Surrogate-model predictions

compound & symmetry & system & theory & complex binding energy ((V_Hf-Cu_i)²⁻ formed from V_Hf⁴⁻ + Cu_i²⁺, isolated defects minus complex) [eV] \\
\hline
HfO2 & Pca21 & vacancy of Hf next to interstitial Cu & ML-HSE06 hybrid DFT & 3.87 \\